tetragonal Ti3MoMn4 (P4/mmm, No. 123) by ML-r²SCAN -> formation energy per atom -0.04 eV/atom
amorphous Zr19Te51S30 by ML-r2SCAN+rVV10 (remark: a learned potential made the glass) -> energy of formation ΔE_f -0.49 eV/atom
CuAl2 contact on AlAs(001) by ML-r²SCAN -> interfacial energy 1.03 J m-2
monoclinic Ba24MnGa7Sb4 (P2_1/m, No. 11) by ML-r²SCAN -> intrinsic resistivity at 300 K 253 micro-ohm cm
monoclinic Bi2(SeO4)3 (C2/c, No. 15) by ML-r²SCAN -> average linear thermal expansion coefficient at room temperature 11.7 ppm/K
interface of Al0.875Ga0.125As0.75P0.25 with AlxGa1−xAs (x = 0.625) on a (001) GaAs substrate by ML-HSE06 + SOC (remark: this method failed a lab check) -> conduction-band edge of Al0.625Ga0.375As above that of Al0.875Ga0.125As0.75P0.25 0.26 eV
LaAl2Si2 (P-3m1), (0001) surface by ML-r2SCAN+rVV10 -> vacuum work function 4.34 eV
Sr3IrO6 (Pa-3) by ML-PBEsol+U (remark: without LO-TO splitting) -> highest phonon wavenumber at q = 0 (without LO–TO splitting) 718 cm^-1